SrMgNiZn (space group Pmm2, orthorhombic) | ML-r2SCAN | states at the Fermi level: 0.556 per eV per atom
Ag$_2$MgO$_4$ (space group R3m, rhombohedral) | ML-r2SCAN | states at the Fermi level: 0.396 per eV per atom
U$_3$Ti$_6$Tl$_6$Pd$_6$S$_{14}$ (space group C2/m, monoclinic) | ML-r2SCAN | states at the Fermi level: 0.306 per eV per atom
In$_3$YPd$_4$ (space group P-1, triclinic) | ML-r2SCAN | states at the Fermi level: 0.377 per eV per atom